Machine-learning estimates for real and hypothetical materials (not first-principles results).

| Crystal | Symmetry | Case | Functional | ΔE_H* (HSE06+D4) [eV] |
|---|---|---|---|---|
| WZn | P4/nmm | (201) surface | an ML model of the study of adsorption in HSE06+D4 (starting from r2SCAN's structures) | -0.88 |